Estimates, from a fitted model

The ML-estimated formation enthalpy of CsK$_{2}$LaCl$_{6}$ (Fm$\bar{3}$m) is roughly -2.45 eV/atom.
Similarly, the ML-estimated high-frequency dielectric constant of Te$_{0.96}$V$_{0.04}$O$_{2}$ is 5.2.
Similarly, the ML-estimated Debye temperature Θ_D of Mo5Si1.09P1.91 is 380 K.
The ML-estimated formation enthalpy per atom of Ni$_{3}$Pb$_{3}$Zn is -0.05 eV/atom at ambient temperature.
entry: Cs2GeIn3 | ML-estimated band gap | 0.67 electron volts